These calculated values have been blurred a little, so none is exact.

Based on approximate PBE0, the pairing energy (Sr_Hf^0 + Zr_Hf^0 ⇌ (Sr_Hf-Zr_Hf)^0, positive if bound) for the (Sr_Hf–Zr_Hf) defect complex in o-hafnium oxide (Pca21) is estimated at about 0.00 eV.
In the case of the (v_Mo–H_i) defect complex in 2H-molybdenum disulfide, the pairing energy (v_Mo^- + H_i^+ ⇌ (v_Mo-H_i)^0, positive if bound) from approximate HSE06 is 1.31 eV.
According to approximate r2SCAN, the pairing energy (P_Si^+ + v_O^0 ⇌ (P_Si-v_O)^+, positive if bound) for the (P_Si–v_O) defect complex in alpha-quartz silica equals 0.77 eV.
Approximate PBE0 puts the pairing energy (H_i^+ + O_i^0 ⇌ (H_i-O_i)^+, positive if bound) for the (H_i–O_i) defect complex in HfZrO4 (HZO) (Pc, ordered arrangement of the alloy atoms) at 0.0 eV.
If you need the pairing energy (Ga_Zn^+ + v_Zn^0 ⇌ (Ga_Zn-v_Zn)^+, positive if bound) for the (Ga_Zn–v_Zn) defect complex in ZnO (zinc oxide), approximate PBE0 gives 0.35 eV.
The approximate HSE06 functional places the pairing energy (F_O^- + N_O^- ⇌ (F_O-N_O)^2-, positive if bound) for the (F_O–N_O) defect complex in hafnon (hafnium silicate) (remark: the host may rearrange around F_O–N_O(-2); the host may rearrange around F_O(-1)) at about -0.31 eV.
Result for the (As_Si–B_Si) defect complex in Si (silicon), approximate HSE06 level, pairing energy (EF at midgap, positive if bound): about 0.09 eV.
As for the (Lu_Hf–v_O) defect complex in baddeleyite-type hafnium oxide, the pairing energy (Lu_Hf^- + v_O^0 ⇌ (Lu_Hf-v_O)^-, positive if bound) with approximate PBE0 comes out at -0.28 eV.
This section concerns the (Mg_Zn–Si_Zn) defect complex in ZnO (zinc oxide), whose pairing energy (EF at the CBM, positive if bound) in approximate HSE06 is 0.2 eV.
Approximate HSE06 puts the pairing energy (EF at midgap, positive if bound) for the (Mg_Al–Si_Al) defect complex in θ-alumina at 0.5 eV.
If you need the pairing energy (N_O^4+ + Si_Hf^0 ⇌ (N_O-Si_Hf)^4+, positive if bound) for the (N_O–Si_Hf) defect complex in zircon-type hafnium silicate (remark: N_O–Si_Hf(+4) may not be converged), approximate PBE0 gives 3.17 eV.
The approximate HSE06 pairing energy (EF at midgap, positive if bound) for Ag on Cd's site next to a vacancy of Te in zinc-blende CdTe (F-43m) is about 0.81 eV.
For Ca on La's site next to F on O's site in rhombohedral LaAlO3 (R-3c), the pairing energy (Ca_La^- + F_O^+ ⇌ (Ca_La-F_O)^0, positive if bound) expected from approximate HSE06 is about 0.37 eV.
